Estimated by a model fitted to DFT

Compound	Space group	System	Method	Remark	Result
monoclinic HfO2	-	complex of Mg replacing a Hf atom and an extra, interstitial O atom	surrogate HSE06	-	binding energy (positive if they attract) (Fermi level at mid-gap) -0.13 eV
monoclinic ZrO2	P21/c	complex of a vacancy on the zirconium site and the zirconium vacancy	ML-HSE06	shallow levels aren't counted	CBM-referenced depth of ε(-2/-3) 3.06 eV
diamond cubic Si	Fd-3m	interstitial vanadium (V, which isn't a vacancy) next to interstitial vanadium (V, which isn't a vacancy)	ML-estimated HSE06	-	pairing energy (positive if bound) for vanadiumᵢ⁺¹ + vanadiumᵢ⁺¹ -> (vanadiumᵢ–vanadiumᵢ)⁺² 0.7 eV
4H-SiC	-	complex of a bromine atom occupying a carbon site and a V_Si vacancy	ML-estimated HSE06	-	fixed-charge binding energy (q = 0) 5.89 eV
Ga2O3	C2/m	Ta migration by the interstitial mechanism, β-phase, charge +2	ML-HSE06	-	kinetic barrier to long-range diffusion 1.43 eV
CuAu-type InGaAs2	-	nearest-neighbour configuration of Mo substituting for Ga and Si at a site normally held by In, an ordered alloy	ML-predicted HSE06	-	binding energy (positive if they attract) (Mo_Ga(+1) + Si_In(+1) → Mo_Ga–Si_In(+2)) -0.27 eV
2H-MoS2	P63/mmc	Hf_Mo-O_S pair	ML-predicted HSE06	-	binding energy (positive if they attract) (Hf_Mo(-2) + O_S(0) → Hf_Mo–O_S(-2)) 0.42 eV
Hf0.5Zr0.5O2 in hafnia's polar orthorhombic form, with Hf and Zr in alternate (001) planes	-	first-neighbour pair formed by O at an interstitial site and the F_i defect	ML-HSE06	-	reaction energy gain for F_i(-1) + O_i(0) → F_i–O_i(-1) 0.42 eV